Approximate values from a learned model for real and hypothetical materials (not calculations)

Crystal	Space group	Functional	Estimated bandgap energy [eV]
SrCd3In3Te4At3	Cmmm	ML-HSE06	1.03
KBaTaS4 (potassium barium tantalum sulfide)	P21/m	ML-HSE06	3.46
C4H4VN4O6	Pmna	ML-HSE06	3.03
Sr8Bi5Cl	I-4	ML-HSE06	1.01
SnIr8Si13As11	P1	ML-HSE06	0.49
Li5ZnSbTe2	P3m1	ML-HSE06	1.54
Rb2LaCr5FeO16	P-1	ML-HSE06	1.83
Al3PTe3	Amm2	ML-HSE06	0.96
NpCa2Cl8	P21/c	ML-HSE06	3.21
Mg2Sb3Br	C2/c	ML-HSE06	1.49
Y2Te2S	Pmmn	ML-HSE06	1.00
C3H9NO3S	P212121	ML-HSE06	7.35